A fitted model's guesses for possibly hypothetical materials (not calculations)

[ML-r²SCAN] rhombohedral Li4TaNb3O12 (space group R3, rhombohedral): frequency of the strongest IR mode = 518 cm^-1
[ML-r²SCAN+U and HSE06] Sr2TaMnO6 (space group I4/m): frequency of the strongest IR mode = 464 cm^-1
[ML-r²SCAN] orthorhombic Hf6O11 (space group Pmm2, orthorhombic): frequency of the strongest IR mode = 319 cm^-1
[ML-r²SCAN and HSE06] monoclinic CaIn3Cu2O8 (space group P21, monoclinic): frequency of the strongest IR mode = 413 cm^-1
[ML-r²SCAN] triclinic C17H14O (space group P-1, triclinic): frequency of the strongest IR mode = 1641 cm^-1
[ML-r²SCAN+U and HSE06] triclinic BaCoRuO5 (space group P-1, triclinic): frequency of the strongest IR mode = 521 cm^-1
[ML-r²SCAN] SrLi2TaSiO6 (space group P-1): frequency of the strongest IR mode = 775 cm^-1
[ML-r²SCAN] Sr2Cu2ZnO2Te2 (space group I4/mmm): frequency of the strongest IR mode = 289 cm^-1
[ML-r²SCAN] Sr2PaN3 (space group C2/m): frequency of the strongest IR mode = 199 cm^-1
[ML-r²SCAN+rVV10 and r²SCAN] Ga2SeO2 (space group I41md): frequency of the strongest IR mode = 575 cm^-1
[ML-r²SCAN+rVV10 and r²SCAN] In3AlP4 (space group P-43m): frequency of the strongest IR mode = 373 cm^-1
[ML-r²SCAN and HSE06] monoclinic NdP3S9 (space group Cc, monoclinic): frequency of the strongest IR mode = 589 cm^-1
[ML-r²SCAN] Ca5La4Ti4HgGe2O24 (space group P21/m): frequency of the strongest IR mode = 200 cm^-1
[ML-r²SCAN] monoclinic Bi2WSeSO10 (space group C2/c, monoclinic): frequency of the strongest IR mode = 880 cm^-1
[ML-r²SCAN] Sr3La4O9 (space group R3): frequency of the strongest IR mode = 219 cm^-1
[ML-PBEsol+U] monoclinic Sc2OBr3 (space group Pm, monoclinic): frequency of the strongest IR mode = 413 cm^-1
[ML-r²SCAN+rVV10 and HSE06] orthorhombic MnIBr (space group Pnma, orthorhombic): frequency of the strongest IR mode = 140 cm^-1
[ML-r²SCAN] orthorhombic barium metatantalate (space group Cmm2, orthorhombic): frequency of the strongest IR mode = 216 cm^-1
[ML-r²SCAN+rVV10 and r²SCAN] tetragonal AgTl5Se4S4 (space group P-42m, tetragonal): frequency of the strongest IR mode = 212 cm^-1
[ML-r²SCAN] orthorhombic BiAgSnS4 (space group Imma, orthorhombic): frequency of the strongest IR mode = 180 cm^-1
[ML-r²SCAN] trigonal Sr3Zr2TiO9 (space group P-3m1, trigonal): frequency of the strongest IR mode = 182 cm^-1
[ML-r²SCAN] triclinic SrZnTe2O7 (space group P1, triclinic): frequency of the strongest IR mode = 460 cm^-1
[ML-r²SCAN+U and HSE06] orthorhombic ZnGa2SiO6 (space group Aem2, orthorhombic): frequency of the strongest IR mode = 875 cm^-1
[ML-r²SCAN] triclinic Tl4Mo5O17 (space group P-1, triclinic): frequency of the strongest IR mode = 683 cm^-1
[ML-r²SCAN+rVV10 and r²SCAN] triclinic K4Ta2S11 (space group P-1, triclinic): frequency of the strongest IR mode = 300 cm^-1
[ML-r²SCAN] KRb7Ti4F24 (space group P63mc): frequency of the strongest IR mode = 591 cm^-1
[ML-r²SCAN] orthorhombic Ba5Ca3Sb4As12 (space group Amm2, orthorhombic): frequency of the strongest IR mode = 153 cm^-1
[ML-r²SCAN] monoclinic Pr3Si2S8Cu (space group C2/c, monoclinic): frequency of the strongest IR mode = 507 cm^-1
[ML-r²SCAN+rVV10 and r²SCAN] rhombohedral Bi3YS6 (space group R-3, rhombohedral): frequency of the strongest IR mode = 163 cm^-1
[ML-r²SCAN+U and HSE06] rhombohedral BaMn2ZnB4O12 (space group R-3, rhombohedral): frequency of the strongest IR mode = 1214 cm^-1
[ML-r²SCAN] trigonal K3Nb5O14 (space group P31m, trigonal): frequency of the strongest IR mode = 358 cm^-1
[ML-r²SCAN] tetragonal ScGeTaO6 (space group P42nm, tetragonal): frequency of the strongest IR mode = 335 cm^-1